ML estimates for known or invented materials

| Formula | Space group | System | Method | Defect formation energy E<sub>form</sub> of a closely spaced antisite pair [eV] |
|---|---|---|---|---|
| CrBeP | P4/nmm | P and Be on each other's sites, charge: 0 | ML-r²SCAN | 3.2 |